A fitted model's guesses for real and hypothetical materials (not calculations):

We ran ML-r2SCAN+U on InCu3W2Br2O8 (P1) (remark: without LO-TO splitting) and found that its highest Γ-point phonon frequency is 933 1/cm.
When a N(O) center in LuTaO₄ (P2/c) (at the allowed chemical potentials that minimize its formation energy) is calculated with ML-r2SCAN with HSE06 band edges (remark: further charges may be stable), the formation energy for EF in the middle of the band gap is 1.4 eV.
When Rb₂AgInF₆ (Fm-3m) is calculated with ML-r2SCAN, the static dielectric constant κ is 8.
When a-Sb₃₄Se₃₅Te₃₁ is calculated with ML-r2SCAN+rVV10 (remark: a learned potential made the glass), the elastic modulus is 20 GPa.